Compound	Symmetry	System	Functional	Remark	Result
GeHf$_4$HgNa$_2$S$_{11}$	Amm2, no. 38	-	ML-r2SCAN+rVV10, without spin-orbit coupling, averaged at 300 K, over all directions	-	mean hole effective mass m$_h$* 1.1 mₑ
ordered ZnSnSb$_{1.5}$P$_{0.5}$	C2, no. 5	oxygen substitutional on antimony, in the growth that favours it most	ML-r2SCAN+rVV10 with HSE06 band edges	further charges may be stable	formation energy ΔE$_f$ with the Fermi level at the center of the bandgap 2.2 eV
AgLaO$_2$	P$\bar{1}$, no. 2	-	ML-GGA-PBEsol	without LO-TO splitting	top zone-centre optical mode 559 1/cm
Cu2IrO5	Cmmm	(100) surface	ML-r²SCAN	-	specific surface energy 0.7 J/m2
CSi	F$\bar{4}$3m, no. 216	chromium interstitial	an ML model of the study of a defect (r2SCAN, against HSE06's band edges)	further charges may be stable	ΔH$_f$ of the defect at E$_F$ = E$_{VBM}$ + E$_g$/2 in its most favorable growth limit 4.5 eV
Li2Mo3Te3O	P1	-	ML-r2SCAN+rVV10	-	rigidity modulus 25 GPa
ordered CsSe$_{0.5}$S$_{0.5}$	Imm2, no. 44	-	ML-HSE	-	ion-clamped dielectric constant 3.2
Ag$_2$AsO$_6$V	P$\bar{1}$, no. 2	nitrogen substitutional on oxygen	ML-r2SCAN with HSE06 band edges	further charges may be stable	ε(1+/0) − E$_v$ 0.7 eV
GeO$_5$Sc$_2$(001) surface	C2/c, no. 15	from the bulk band edges	ML-r²SCAN	-	ionization potential (IP) 6.6 eV
TaC$_6$H$_8$O$_4$·2H$_2$O	P$\bar{1}$, no. 2	-	ML-r2SCAN+rVV10	-	average electron effective mass 15 mₑ
CrCuFr$_2$S$_4$(001) surface	Fddd, no. 70	-	ML-r2SCAN+rVV10	-	electron work function 3.6 eV
film of hexagonal NiSb (10$\bar{1}$1) on hexagonal LaSeF (10$\bar{1}$0)	-	-	ML-r2SCAN+rVV10 with HSE06 band edges	this method failed a lab check	Φ$_{Bn}$ 0.7 eV
Ti4GeSi3	P21/m	neutral Ge vacancy, Ge-rich	ML-r²SCAN	-	energy of formation 2.4 eV
LaMoO3	F-43c	-	ML-r2SCAN+U	-	bulk modulus 163 GPa
Al$_2$MgO$_4$(100) surface	P2$_1$/m, no. 11	-	ML-r²SCAN	-	specific surface energy 1.1 J/m2
VCoCd	P4/nmm	(110) surface	ML-r²SCAN	-	electron work function 4.4 eV
film of tetragonal BaNb$_4$O$_6$ (001) on cubic LaAlO$_3$ (110)	-	-	ML-r2SCAN+rVV10 with HSE06 band edges	this method failed a lab check	Φ$_{Bn}$ 0.8 eV
cubic SrTiO$_3$ (110)/hexagonal LiO (10$\bar{1}$2) interface	-	-	ML-r2SCAN+rVV10 with HSE06 band edges	-	valence band offset (film relative to the substrate) -0.1 eV
barite-type ClKO$_4$	-	-	ML-HSE	-	ion-clamped dielectric constant 2.1
O$_6$ScSr$_2$Te	R$\bar{3}$, no. 148	-	ML-r²SCAN	-	Drude plasma frequency 2.3 eV
AlF$_{10}$Li$_2$Na$_2$Y	Ia$\bar{3}$d, no. 230	-	ML-r²SCAN	without LO-TO splitting	top zone-centre optical mode 668 1/cm
F$_6$PuTl$_2$	P4$_2$/mnm, no. 136	-	ML-r²SCAN	-	average electron effective mass 38 mₑ
Fr$_2$HfLi$_2$Te$_4$	C2/c, no. 15	-	ML-HSE	-	ion-clamped dielectric constant 4.5
Y7HS3O19	C2/c	N on O's site	ML-HSE	further charges may be stable	acceptor ionization energy (0/1-) 2.0 eV